Rough figures, taken from calculations and perturbed at random

Within approximate DFT-HSE06, Hᵢ–Vac_Ga in GaN is found to have a binding energy Eb for (Vac_Ga–Hᵢ)⁻² formed from Vac_Ga⁻³ + Hᵢ⁺¹ (energy released on pairing) of 4.71 eV.
Vac_O–Sr_La in A-La₂O₃ was studied in approximate DFT-HSE06, where its binding energy Eb for (Sr_La–Vac_O)⁺¹ formed from Sr_La⁻¹ + Vac_O⁺² (energy released on pairing) equals 0.26 eV.
Within approximate DFT-HSE06, Hᵢ–Vac_Al in AlAs (remark: v_Al–H_i can rearrange into a lower defect) is found to have a (-1/0) defect level above the top of the valence band of 0.81 eV.
Hᵢ–Ti_Al in α-Al₂O₃ [R3̄c] was studied in approximate DFT-HSE06, where its (-2/-1) defect level below the bottom of the conduction band equals 1.14 eV.
Vac_Ga–Si_Ga in GaP was studied in approximate DFT-HSE06 (remark: Si_Ga–v_Ga can rearrange into a lower defect), where its (-1/0) defect level above the top of the valence band equals 0.49 eV.
P on Si's site next to interstitial H in HfSiO4 [I41/amd] was studied in approximate DFT-HSE06, where its (-2/0) defect level above the top of the valence band equals 5.97 eV.
N_Si–Bi_Si in Si was studied in approximate DFT-HSE06, where its binding energy Eb for Fermi level at the conduction band minimum (energy released on pairing) equals 1.6 eV.
Within approximate DFT-HSE06, Ga_Mg–B_Mg in MgO is found to have a binding energy Eb for Fermi level at the valence band maximum (energy released on pairing) of -0.04 eV.
S_O–Ag_Zn in ZnO was studied in approximate DFT-HSE06, where its (0/+3) defect level above the top of the valence band equals -0.08 eV.
Hᵢ–C_O in low quartz (SiO₂) was studied in approximate DFT-HSE06, where its binding energy Eb for (C_O–Hᵢ)⁰ formed from C_O⁻¹ + Hᵢ⁺¹ (energy released on pairing) equals 4.45 eV.
Within approximate DFT-HSE06, La_Zr–Hf_Zr in monoclinic ZrO₂ is found to have a binding energy Eb for neutral pair from neutral constituents (energy released on pairing) of -0.1 eV.
Within approximate DFT-HSE06, Li_Ga–Li_Ga in monoclinic Ga₂O₃ is found to have a binding energy Eb for Fermi level in the middle of the gap (energy released on pairing) of -0.32 eV.
Diffusion of interstitial Na in SiC [F4̄3m] (3C, q=+1) was studied in approximate DFT-r2SCAN, where its barrier to long-range migration in three dimensions equals 1.58 eV.
Diffusion of interstitial He in BN [P6₃/mmc] (hexagonal, q=0) was studied in approximate DFT-r2SCAN, where its 2D migration barrier in the (0 0 1) plane equals 0.28 eV.
Si_Hf–F_O in polar orthorhombic HfO₂ [Pca2₁] was studied in approximate DFT-HSE06 (remark: some electrons of F_O–Si_Hf(-5) may be the host's own; F_O–Si_Hf(-5) may not be converged; the host may rearrange around F_O–Si_Hf(-5)), where its binding energy Eb for (F_O–Si_Hf)⁻⁵ formed from F_O⁻¹ + Si_Hf⁻² + 2 e⁻ (energy released on pairing) equals 1.95 eV.
Y_Ca–Y_Ca in CaF₂ [Fm3̄m] was studied in approximate DFT-HSE06 (remark: the host may rearrange around Y_Ca–Y_Ca(0); the host may rearrange around Y_Ca(-1)), where its binding energy Eb for (Y_Ca–Y_Ca)⁰ formed from Y_Ca⁻¹ + Y_Ca⁺¹ (energy released on pairing) equals 1.17 eV.
Within approximate DFT-HSE06, S_C–Mg_C in C [Fd3̄m] is found to have a (0/+1) defect level above the top of the valence band of 0.88 eV.
Diffusion of interstitial Cl in TaLiO₃ [R3c] (rhombohedral, q=+1) was studied in approximate DFT-r2SCAN, where its barrier to long-range migration in three dimensions equals 0.89 eV.
Within approximate DFT-HSE06, Zn_In–Zn_In in bixbyite In₂O₃ [Ia3̄] (remark: the host may rearrange around Zn_In–Zn_In(+1)) is found to have a (0/+1) defect level above the top of the valence band of 0.59 eV.
Within approximate DFT-r2SCAN, diffusion of interstitial Mn in GeO₂ [P4₂/mnm] (rutile, q=+1, unpaired electrons: 4) (remark: At the lowest form or the saddle a carrier is only weakly bound, and spreads over much of the supercell) is found to have a migration barrier Em in the [0 0 1] direction of 1.2 eV.
Within approximate DFT-HSE06, Si_Ga–Si_Ga in GaAs is found to have a binding energy Eb for (Si_Ga–Si_Ga)⁺² formed from Si_Ga⁺¹ + Si_Ga⁺¹ (energy released on pairing) of -0.49 eV.
Diffusion of interstitial Mg in BAs [F4̄3m] (zinc-blende, q=+2) was studied in approximate DFT-r2SCAN, where its barrier to long-range migration in three dimensions equals 2.11 eV.
N on O's site next to a vacancy of Y in cubic Y2O3 [Ia-3] was studied in approximate DFT-HSE06, where its binding energy Eb for (N_O–Vac_Y)⁰ formed from N_O⁰ + Vac_Y⁰ (energy released on pairing) equals 4.7 eV.
Within approximate DFT-HSE06, N_O–Ca_La in rhombohedral AlLaO₃ [R3̄c] is found to have a binding energy Eb for (Ca_La–N_O)⁺³ formed from Ca_La⁻¹ + N_O⁺⁴ (energy released on pairing) of 1.89 eV.
Vac_Ge–Si_Ge in Ge was studied in approximate DFT-HSE06, where its (-2/-1) defect level above the top of the valence band equals 0.36 eV.
P_In–P_In in InP was studied in approximate DFT-HSE06, where its binding energy Eb for neutral pair from neutral constituents (energy released on pairing) equals 1.24 eV.
Hᵢ–K_Sn in alpha-SnO [P4/nmm] was studied in approximate DFT-HSE06, where its binding energy Eb for neutral pair from neutral constituents (energy released on pairing) equals 1.29 eV.
Within approximate DFT-HSE06, F_O–F_O in sinoite (Si₂N₂O) is found to have a binding energy Eb for (F_O–F_O)⁻² formed from F_O⁻¹ + F_O⁻¹ (energy released on pairing) of -0.27 eV.
Si_Hf–F_O in ZrHfO₄ [Pc] (ordered alloy phase) was studied in approximate DFT-HSE06 (remark: some electrons of F_O–Si_Hf(-5) may be the host's own; F_O–Si_Hf(-5) may not be converged; some electrons of Si_Hf(-2) may be the host's own), where its binding energy Eb for (F_O–Si_Hf)⁻⁵ formed from F_O⁻¹ + Si_Hf⁻² + 2 e⁻ (energy released on pairing) equals 0.89 eV.
Within approximate DFT-HSE06, Vac_W–Vac_W in 2H-WS₂ (remark: v_W–v_W(-2) may not be converged) is found to have a binding energy Eb for (Vac_W–Vac_W)⁻² formed from Vac_W⁻¹ + Vac_W⁻¹ (energy released on pairing) of 1.95 eV.